Estimated by a model fitted to DFT

monoclinic YNbO4(010)/trigonal CaMg2As2(0001) interface by estimated r2SCAN+rVV10 => work of separation 0.7 J m-2
hexagonal YSi2(10-10)/cubic LaS(100) interface by estimated r2SCAN+rVV10 => work of separation 1.5 J m-2
hexagonal Ta2AlC(0001)/hexagonal AuSn(10-11) interface by estimated r2SCAN+rVV10 => work of separation 3.3 J m-2
orthorhombic AuSn4(001)/hexagonal Zr(10-11) interface by estimated r2SCAN+rVV10 => work of separation 2.9 J m-2
hexagonal ThIr5(11-21)/rhombohedral Ni3C(01-12) interface by estimated r2SCAN+rVV10 => work of separation 4.6 J m-2
Pm-3m PrCd(110) on Pm-3m ScPd3(100) by estimated r2SCAN+rVV10 => work of separation 3.1 J m-2
orthorhombic CaCl2(010)/orthorhombic Sn2S3(001) interface by estimated r2SCAN+rVV10 => work of separation 0.2 J m-2
cubic Ir(111)/orthorhombic Sr3SiO(010) interface by estimated r2SCAN+rVV10 (remark: this method failed a lab check: work of separation) => work of separation 2.1 J m-2
orthorhombic K2SO4(100)/orthorhombic PbO(100) interface by estimated r2SCAN+rVV10 => work of separation 0.3 J m-2
Fm-3m Cu(111) on Pm-3m TmMg(110) by estimated r2SCAN+rVV10 => work of separation 3 J m-2
Pm-3m MgAg(110) on I41/a BaWO4(001) by estimated r2SCAN+rVV10 (remark: this method failed a lab check: work of separation) => work of separation 0.7 J m-2
tetragonal NbP(103)/rhombohedral SmSI(0001) interface by estimated r2SCAN+rVV10 (remark: this method failed a lab check: work of separation) => work of separation 0.3 J m-2
hexagonal Zr(10-11)/tetragonal CdGeAs2(100) interface by estimated r2SCAN+rVV10 (remark: this method failed a lab check: work of separation) => work of separation 3 J m-2
Pnma Pt3Ge2(101) on R-3m Th3N4(0001) by estimated r2SCAN+rVV10 (remark: this method failed a lab check: work of separation) => work of separation 1.5 J m-2
cubic Ca(110)/tetragonal TiH2(112) interface by estimated r2SCAN+rVV10 => work of separation 1.3 J m-2
F-43m GaAs(100) on F-43m AlP(100) by estimated r2SCAN+rVV10 => work of separation 2.5 J m-2
cubic YRh2(111)/orthorhombic CoB(001) interface by estimated r2SCAN+rVV10 => work of separation 4.2 J m-2
hexagonal Ti3Al(20-21)/hexagonal PdTe(10-10) interface by estimated r2SCAN+rVV10 => work of separation 2.8 J m-2
I41md NbP(103) on P63/mmc Mo2GaC(0001) by estimated r2SCAN+rVV10 => work of separation 4.4 J m-2
monoclinic NbAs2(20-1)/hexagonal PtSn(10-10) interface by estimated r2SCAN+rVV10 => work of separation 1.6 J m-2
tetragonal Pt2Si(100)/rhombohedral BaGeF6(01-12) interface by estimated r2SCAN+rVV10 (remark: this method failed a lab check: work of separation) => work of separation 0.5 J m-2
orthorhombic LaRh(010)/orthorhombic ZnCl2(010) interface by estimated r2SCAN+rVV10 (remark: this method failed a lab check: work of separation) => work of separation 1.4 J m-2
Fm-3m Pt(100) on F-43m CdTe(110) by estimated r2SCAN+rVV10 (remark: this method failed a lab check: work of separation) => work of separation 2.1 J m-2
Ta-terminated tungsten carbide-structured TaN(10−11) with an Ag(001) overlayer by estimated r2SCAN+rVV10 (remark: this method has passed no lab check, and failed one on pairs that react) => work of separation 2.8 J m-2